Learned estimates of DFT results for materials that may not exist (not calculations).

Sr2V2O7 in C2/m
functional: ML-r2SCAN meta-GGA
static dielectric constant ε0: 8.7

CdZn3Se4 in I-42m
functional: ML-r2SCAN meta-GGA
static dielectric constant ε0: 9.7

trirutile CoTa2O6
functional: ML-r²SCAN+U, with HSE06's ε∞
static dielectric constant ε0: 32.0

Ti3Sn7O20 in Cmmm, orthorhombic
functional: ML-r²SCAN, with HSE06's ε∞
static dielectric constant ε0: 21.4

AlCrO3 in Pnma, orthorhombic
functional: ML-r²SCAN+U and HSE06
static dielectric constant ε0: 12.2

Ca5Mn3Sb3F7 in P4/nmm, tetragonal
functional: ML-r²SCAN and HSE06
static dielectric constant ε0: 17.8

BaBr2·6H2O in P321, trigonal
functional: ML-r²SCAN and r²SCAN+rVV10
static dielectric constant ε0: 6.8

RbGdMo2O8 in C2/c, monoclinic
functional: ML-r²SCAN+U, with HSE06's ε∞
static dielectric constant ε0: 11.7

SrZrB2S6 in R-3, rhombohedral
functional: ML-HSE06+D3
static dielectric constant ε0: 13.9

Sr3Pt2O7 in C2, monoclinic
functional: ML-PBE0
static dielectric constant ε0: 13.1

Ba2ThSe4 in I4/mmm, tetragonal
functional: ML-r²SCAN and r²SCAN+rVV10
static dielectric constant ε0: 21.0

La2ScCrS6 in P21/c, monoclinic
functional: ML-r²SCAN and PBEsol+U
static dielectric constant ε0: 23.1